# Predictions of a model fitted to DFT for materials that may not exist (not calculations)

ML-r2SCAN run on W3Os gate on a-SiO2 (remark: a learned potential made the glass) finished: work per unit area to separate the interface without relaxation = 1.7 J/m2
ML-r2SCAN run on crystalline Re gate on a-HfSiO4, with 7 O/nm² at the interface (remark: a learned potential made the glass) finished: work per unit area to separate the interface without relaxation = 0.8 J/m2
ML-r2SCAN run on Y3Ca on amorphous ZrO2 (remark: a learned potential made the glass) finished: work per unit area to separate the interface without relaxation = 4.4 J/m2
ML-r2SCAN run on BiY gate on a-HfO2 (remark: a learned potential made the glass) finished: work per unit area to separate the interface without relaxation = 2.0 J/m2